# Surrogate-model predictions for materials that may not exist (not simulated directly)

With ML-r2SCAN+rVV10, we obtain for a-GaSe9 (remark: a learned potential made the glass) a Young's modulus E of 14.5 GPa.

Calculations on the BaTiO3/La0.5Bi0.5Ga0.25Sc0.75O3 interface, strained to Ca0.5Pb0.5HfO3 (001) with an ML model of a dielectric-dependent hybrid + SOC (remark: this method failed a lab check) yield a conduction band offset (La0.5Bi0.5Ga0.25Sc0.75O3 relative to BaTiO3) of 1.30 eV.